Surrogate-model predictions

crystalline InGaZnO4, with Ga and Zn ordered in rows, substitutional P on the Ga sublattice paired with S in place of one O atom by ML-HSE06 (remark: shallow levels aren't counted) -> energy of the +2/0 transition below the conduction band bottom 0.21 eV
silicon, nearest-neighbour pair of interstitial Na and Cl at an interstitial site by estimated HSE06 -> binding energy of the complex formed via Cl_i(0) + Na_i(+1) + e⁻ → Cl_i–Na_i(0) 0.6 eV
beta-gallium oxide in C2/m, no. 12, complex of silicon at the gallium position and vanadium in an interstitial position by estimated HSE06 (remark: shallow levels aren't counted) -> transition level above valence band (+3/+2) 2.85 eV
HfZrO4 in Pc, nearest-neighbor pair of a sodium interstitial and a beryllium atom at an interstitial site, an ordered alloy by ML-predicted HSE06 (remark: shallow levels aren't counted) -> energy of the -1/-2 transition above the valence band top 5.41 eV
zinc-blende AlAs, Cl substituting for As directly beside an interstitial Cu atom by ML-HSE06 (remark: shallow levels aren't counted) -> ε(+3/+1) referenced to the valence band edge 0.8 eV
wurtzite GaN in P63mc, nearest-neighbour configuration of the Ge-on-Ga substitution and a single Cl interstitial by ML-HSE06 -> binding energy for E_F pinned at the conduction band's bottom 0.59 eV
ZrSiO4 in I41/amd, C(i) carrying total charge +4, zircon-type by ML-predicted r2SCAN -> rate-limiting migration barrier 1.89 eV
bulk 2H-WS2, P in interstitial configuration carrying total charge +3 by ML-predicted r2SCAN -> migration barrier 1.43 eV
beta-Si3N4, nearest-neighbour configuration of the Ge_Si substitutional defect and an interstitial Cr atom by surrogate HSE06 -> fixed-charge binding energy (q = -2) 1.05 eV
ZnTe in F-43m, La migration by the vacancy mechanism, zinc-blende, on Zn's site, paired with a vacancy of Zn, charge -1 by ML-predicted r2SCAN -> energy barrier for diffusion (excluding formation) 1.62 eV
diamond, complex of a single Cu interstitial and substitutional N on the C site at nearest-neighbour separation by ML-HSE06 -> complex binding energy with E_F at mid-gap 1.52 eV
baddeleyite-type HfO2, Lu at a Hf site next to N substituting for O by ML-HSE06 (remark: shallow levels aren't counted) -> ε(+3/+2) measured down from the conduction band edge 4.17 eV
MoS2 in P63/mmc, W on interstitial sites in the 0 charge state, bulk 2H by ML-predicted r2SCAN -> migration barrier 1.5 eV
rock-salt MgO, Fe on the Mg site next to a Li_Mg substitution by estimated HSE06 -> E_B (neutral) 3.61 eV
Au in Fm-3m, Au-site Sc with an adjacent Au vacancy, fcc by ML-r2SCAN -> migration barrier 0.9 eV
low quartz (SiO2), Fe occupying one Si site directly beside a single P atom replacing O by ML-predicted HSE06 (remark: shallow levels aren't counted) -> ε(0/-1) above the valence band maximum 4.33 eV
monoclinic ZrO2, first-neighbour pair formed by Ag on the Zr sublattice and an extra F atom between lattice sites by estimated HSE06 (remark: shallow levels aren't counted) -> E(-2/-4) − E_VBM 2.45 eV
wurtzite BeO in P63mc, nearest-neighbor pair of F in place of one O atom and substitutional Cl on the O sublattice by ML-HSE06 -> binding energy (positive if they attract) (Fermi level at the conduction band's bottom) 0.66 eV
ZnSe, As_Se-V_Se pair with charge 0, zinc-blende by estimated r2SCAN -> migration enthalpy 2 eV
zinc-blende GaAs, Ni_Ga substitution paired with selenium on the arsenic site by ML-HSE06 -> stabilization energy of the pair in Ni_Ga(-1) + Se_As(+1) → Ni_Ga–Se_As(0) 0.47 eV
AlN in P63mc, Ti(i) with charge +3, wurtzite by ML-predicted r2SCAN -> kinetic barrier to long-range diffusion 2.03 eV
ZnO, B_Zn + V_Zn complex in charge state -1, wurtzite by ML-HSE06 -> activation energy for migration 2.1 eV
bixbyite In2O3, Cr_i(+2) by surrogate r2SCAN -> rate-limiting migration barrier 1.28 eV
orthorhombic Si2N2O, V_N vacancy beside substitutional Ta on the Si sublattice by ML-estimated HSE06 (remark: shallow levels aren't counted) -> 0/-1 level, VBM-referenced 4.68 eV